Learned estimates of DFT results for real and hypothetical materials (not first-principles results).

* Sc2SO6 (No. 136), (001)-oriented surface: ML-r²SCAN surface energy γ 1.0 J/m^2